Q: What does ML-r2SCAN+rVV10 with HSE06 band edges give for rhombohedral aluminum fluoride (10-14) covered by bcc lithium (110), fit 2 (remark: this method failed a lab check)?
A: The barrier height Φ_Bn is 2.2 eV.